Estimates from a network trained on simulations for materials that may not exist (not first-principles results).

| compound | space group | case | functional | remark | result |
|---|---|---|---|---|---|
| HfTi4Re | P-3m1, trigonal | neutral vacant Re site (Va_Re), under rhenium-rich conditions | ML-DFT-r2SCAN | - | ΔEf 3.1 eV |
| tetragonal TeO2(110) covered by orthorhombic HfSi2(021) | - | - | ML-r2SCAN+rVV10 | this method failed a lab check | work of separation 1.8 J/m² |
| monolayer PtTe2 on Mo(111) | - | - | ML-r2SCAN+rVV10 | - | work of adhesion W_adh for rigid separation 2.6 J/m² |
| mullite-type Bi2Al4O9(100) covered by body-centered cubic Ta(100) | - | - | ML-r2SCAN+rVV10 | this method failed a lab check | work of separation 3.1 J/m² |
| PdP3O9 | C2/m, monoclinic | - | ML-r2SCAN+U | without LO-TO splitting | highest optical phonon frequency at Γ 1306 cm⁻¹ |
| Ca2TiO4 | I4/mmm, tetragonal | - | ML-DFT-HSE06 | - | high-frequency dielectric constant ε∞ 4.2 |
| 44.5La2O3–43.8SiO2–11.7Al2O3 glass (mol%) | - | - | ML-DFT-r2SCAN | a learned potential made the glass | formation energy -3.5 eV per atom |
| Sc2Rh2Ba | Immm, orthorhombic | - | ML-DFT-PBEsol | - | shear modulus 22 GPa |